Estimates, from a fitted model

Columns: ML-estimated point of fusion [K]; ML-estimated thermal conductivity [W/(m K)]
Cu2FeSnO4 is 1300 4.1
KTbF4 is 1300 3.3
Yb26Co8In9 (P4/mbm) is 920 1.9
GdIO₃ is 1500 1.7
I₄W (#205) is 750 1.2
Lu(TeO₃)F (#11) is 1400 1.8
Ba₂MoO₅ is 1700 1.6
SrCaZrCuSe₅ is 1400 0.9
SmAlS₃ is 1400 1.3
CeTm₂MgPt₇ is 2000 12
Na₆Zr₂O₇ is 1700 3.4
Lu₂₆Ge₉Ru₈ is 1700 2.1
ScI3 is 1000 1.2
Cs₂Rb₃LaSn₂I₁₂ is 760 0.26
RuS1.67Se0.25 (Pa-3) is 1800 13
MnPb₂F₆ is 1000 1.0